According to ML-r²SCAN, Y$_{6}$CeO$_{12}$ (#85) has an effective mass of holes of 4.5 mₑ.